Estimated by a model fitted to DFT

Within estimated hybrid DFT (HSE06), the Cl_i–Y_Si center in Si (silicon) is found to have a binding energy (positive if they attract) (Y_Si(0) + Cl_i(+1) → Y_Si–Cl_i(+1)) of 0.93 eV.

The vanadium interstitial neighboring Ge substituting for Y in cubic yttrium oxide (Ia-3) was studied in ML-estimated hybrid DFT (HSE06), where its binding energy (positive if they attract) (Ge_Y(+1) + vanadium_i(+3) → Ge_Y–vanadium_i(+4)) equals 0.14 eV.

Within surrogate DFT (r2SCAN), interstitial Bi (Bi_i) diffusion in MoS2 (molybdenum disulfide) (P6_3/mmc) (bulk 2H, q=+1) is found to have a migration barrier of 1.24 eV.

Within ML-predicted hybrid DFT (HSE06), the N_O–Li_Si center in α-quartz silica (P3_221) is found to have a binding energy (positive if they attract) (Li_Si(0) + N_O(0) → Li_Si–N_O(0)) of 3.64 eV.

The S_N–N_O center in sinoite (disilicon dinitride oxide) was studied in surrogate hybrid DFT (HSE06), where its binding energy (positive if they attract) (N_O(0) + S_N(+1) → N_O–S_N(+1)) equals 0.02 eV.

Within estimated hybrid DFT (HSE06), the Sc_Al–Mn_Al center in AlN (aluminum nitride) is found to have a binding energy (positive if they attract) (Mn_Al(+1) + Sc_Al(0) → Mn_Al–Sc_Al(+1)) of 0.1 eV.

Within ML-estimated hybrid DFT (HSE06), diffusion of the Al_Zr-Va_Zr complex in ZrO2 (zirconia) (P4_2/nmc) (tetragonal, q=-5) is found to have a migration barrier of 2.61 eV.

Within estimated hybrid DFT (HSE06), the Hf_O–B_Hf center in monoclinic hafnium oxide is found to have a binding energy (positive if they attract) (Fermi level at mid-gap) of 4.41 eV.

Within ML-predicted hybrid DFT (HSE06), the S_Si–Cl_C center in 4H-silicon carbide (remark: shallow levels aren't counted) is found to have a transition level above valence band (+3/+2) of 1.64 eV.

Zn on Si's site next to a vacancy of Si in β-Si3N4 (P63/m) was studied in surrogate hybrid DFT (HSE06), where its binding energy (positive if they attract) (Zn_Si(-2) + v_Si(-2) → Zn_Si–v_Si(-4)) equals -1.23 eV.

Interstitial S (S_i) diffusion in BeO (beryllium oxide) (P6_3mc) (wurtzite, q=0) was studied in ML-estimated DFT (r2SCAN), where its migration barrier equals 1.51 eV.

Within ML-estimated hybrid DFT (HSE06), interstitial Zr (Zr_i) diffusion in YF3 (yttrium fluoride) (Pnma) (orthorhombic, q=0) is found to have a migration barrier of 1.15 eV.

Within ML-estimated hybrid DFT (HSE06), interstitial Se (Se_i) diffusion in GeO2 (germanium dioxide) (P4_2/mnm) (rutile, q=+2) is found to have a migration barrier of 1.3 eV.

Within ML-predicted hybrid DFT (HSE06), Ti on Ga's site next to interstitial N in zinc-blende GaAs (F-43m) is found to have a binding energy (positive if they attract) (between neutral defects) of 1.03 eV.

Within estimated hybrid DFT (HSE06), the Va_Zr–Sr_Hf center in HfZrO4 (HZO) (Pc) (long-range-ordered alloy) (remark: shallow levels aren't counted) is found to have a transition level above valence band (0/-2) of 1.47 eV.

In on La's site next to N on O's site in hexagonal La2O3 (P-3m1) was studied in ML-estimated hybrid DFT (HSE06), where its binding energy (positive if they attract) (Fermi level at the conduction band's bottom) equals -0.04 eV.

Interstitial Zn (Zn_i) diffusion in SrTiO3 (strontium titanate) (I4/mcm) (tetragonal, q=0) was studied in surrogate DFT (r2SCAN), where its migration barrier equals 1.13 eV.

Within estimated hybrid DFT (HSE06), the Sr_Sn–Sb_Sn center in rutile tin dioxide (P4_2/mnm) is found to have a binding energy (positive if they attract) (Sb_Sn(+1) + Sr_Sn(+1) → Sb_Sn–Sr_Sn(+2)) of 0.03 eV.

Within ML-estimated hybrid DFT (HSE06), the Te_Sb–Hf_Ga center in GaSb (gallium antimonide) is found to have a binding energy (positive if they attract) (Hf_Ga(+1) + Te_Sb(+1) + 2 e⁻ → Hf_Ga–Te_Sb(0)) of 0.19 eV.

The Fe_i–Ti_Sc center in cubic scandium oxide (Ia-3) was studied in surrogate hybrid DFT (HSE06) (remark: shallow levels aren't counted), where its transition level above valence band (0/-1) equals 4.87 eV.

The N_i–Zn_Al center in alpha-alumina (R-3c) was studied in ML-estimated hybrid DFT (HSE06), where its binding energy (positive if they attract) (Zn_Al(-1) + N_i(+2) → Zn_Al–N_i(+1)) equals 1.38 eV.

Within ML-estimated hybrid DFT (HSE06), the C_Si–Au_Ge center in zincblende GeSi (long-range-ordered alloy) (remark: shallow levels aren't counted) is found to have a transition level above valence band (-1/-2) of 1.01 eV.

Within surrogate hybrid DFT (HSE06), Ag on Zn's site next to a vacancy of O in wurtzite ZnO (P63mc) (remark: shallow levels aren't counted) is found to have a transition level above valence band (+2/+1) of 0.17 eV.

Within estimated hybrid DFT (HSE06), the P_Al–Mg_La center in rhombohedral lanthanum aluminate (remark: shallow levels aren't counted) is found to have a transition level above valence band (+3/+2) of 0.1 eV.